formula	space group	case	theory	remark	result
aluminum silicon oxynitride glass (Al0.75Si0.25O1.243N0.255)	-	-	ML-DFT (r2SCAN)	a learned potential made the glass	static dielectric constant ε0 8.0
Tl3In2AlCl18	P21212	Cl migration by the vacancy mechanism, charge: -1, path: the easiest	ML-HSE06 on a learned potential's paths	-	migration energy barrier 0.52 eV
KMn(CS3)F	P-6c2, No. 188	-	ML-r2SCAN+U	-	effective hole mass 3.5 m_e
Cs2ScPu3O12	R-3m, No. 166	-	ML-DFT (r2SCAN)	-	static dielectric constant κ 16.6
MoAl5/c-BN(001)	-	-	ML-DFT (r2SCAN)	-	specific interfacial energy 2.70 J m-2
Se0.54Te0.4As0.06 glass	-	-	ML-r2SCAN+D3	a learned potential made the glass	predicted E_gap (excl. tail states) 1.08 eV
Ca3Y6Hf6Ti3N14	R-3m, No. 166	-	ML-DFT (r2SCAN)	-	bulk modulus K 154 GPa
SiO2/HfO2 (amorphous, oxide dipole layer with Sn/Eu = 75/25)	-	-	ML-DFT (r2SCAN)	a learned potential made the glass; this method failed a lab check; the HfO2 is largely crystalline	Vt shift -0.118 V
CaCd7O8	P3m1, No. 156	-	ML-DFT (r2SCAN)	-	static dielectric constant κ 10.2
crystalline W3Mg on amorphous Al2O3 with 7 O/nm² between them	-	-	ML-DFT (r2SCAN)	a learned potential made the glass; this method failed a lab check	EWF 4.01 eV
Al5Cd3Hg2Te5As5	I4/mmm, No. 139	-	ML-hybrid DFT (HSE06)	-	predicted VBM–CBM gap 1.20 eV
Ac4ZnGeO9	C2/c, No. 15	-	ML-DFT (r2SCAN)	-	enthalpy of formation -3.07 eV per atom
Mg2TeSe	R3m	-	ML-r2SCAN+rVV10	without LO-TO splitting	ω_max(Γ) 297 cm⁻¹
junction between β-Ga1.25Al0.75O3 and β-Al2O3, strained to β-Al0.25Ga1.75O3 (−201)	-	-	an ML model of a dielectric-dependent hybrid with spin–orbit coupling	this method failed a lab check	Ev(β-Al0.75Ga1.25O3) - Ev(β-Al2O3) 0.33 eV
TaMo9	Cmmm	-	ML-DFT (r2SCAN)	-	modulus of elasticity in shear 125 GPa
Ba0.5Sr0.5TiO3/KTa0.75Sb0.25O3 on KTa0.75Sb0.25O3(001)	-	-	an ML model of a dielectric-dependent hybrid with spin–orbit coupling	this method failed a lab check	Ev(Ba0.5Sr0.5TiO3) - Ev(KTa0.75Sb0.25O3) 0.63 eV
Zn0.46Ge0.21Ga0.21Ta0.12O1.5 glass	-	-	ML-r2SCAN+rVV10	a learned potential made the glass	formation energy E_f -1.95 eV per atom
Ca2Mg2Al15	P-1	(001) surface	ML-r2SCAN+rVV10	-	electron work function 3.94 eV
Fe4In3Si(010)	Immm, No. 71	-	ML-DFT (r2SCAN)	-	E_ads(O) from r2SCAN -0.11 eV
gold(001) bonded to germanium dioxide (100) (rutile structure)	-	-	ML-r2SCAN+rVV10	this method failed a lab check	W_sep 0.49 J m-2
junction between In0.6875Al0.1875Ga0.125As and In0.75Al0.25As0.6875P0.3125, strained to GaAs (110)	-	-	ML-HSE06 with spin–orbit coupling	this method failed a lab check	Ev(In0.6875Al0.1875Ga0.125As) - Ev(In0.75Al0.25As0.6875P0.3125) 0.18 eV
Sc3GaN2	P63/mmc	-	ML-DFT (r2SCAN)	-	room-temperature resistivity 27.6 μΩ·cm
film of Nb2AlC(0001) on TmTl(110), fit 2	-	-	ML-r2SCAN+rVV10	this method failed a lab check	W_sep 3.17 J m-2
Ta3V on top of a-ZrO2, interfacial oxygen 4.5 nm⁻²	-	-	ML-DFT (r2SCAN)	a learned potential made the glass	unrelaxed W_sep 3.42 J m-2
RuSn	P63/mmc	Ru and Sn on each other's sites, charge: 0	ML-DFT (r2SCAN)	-	total energy change on exchanging the positions of two nearby atoms 2.36 eV
Rb2In4O4Te3	I4/mmm, No. 139	-	ML-DFT (r2SCAN)	-	enthalpy of formation -1.30 eV per atom
K2YPuSe4	P2/m, No. 10	neutral yttrium vacancy, Y-rich	ML-r2SCAN+rVV10	-	defect formation enthalpy ΔHf 7.69 eV
LiZnVO4	P4122, No. 91	-	ML-r2SCAN+U	-	bulk modulus K 124 GPa
bilayer MnPS3	-	-	ML-r2SCAN+rVV10	this method failed a lab check	work of separation W_sep 0.247 J m-2
crystalline W3Lu on top of a-ZrO2	-	-	ML-DFT (r2SCAN)	a learned potential made the glass	unrelaxed W_sep 4.13 J m-2
junction between gallium arsenide and In0.4375Al0.1875Ga0.375As0.375P0.625, strained to InP (001)	-	-	ML-HSE06 with spin–orbit coupling	this method failed a lab check	Ec(In0.4375Al0.1875Ga0.375As0.375P0.625) - Ec(GaAs) 0.28 eV
tin(101)/1L-PtS2 junction	-	-	ML-r2SCAN+rVV10	-	unrelaxed work of adhesion 0.48 J m-2